Estimates from a network trained on simulations for possibly hypothetical materials (not simulated directly):

[ML-HSE06 with spin–orbit coupling] Al0.0625Ga0.9375N/InAs on GaN(10−10) (remark: this method failed a lab check): electron barrier from Al0.0625Ga0.9375N into InAs = -0.87 eV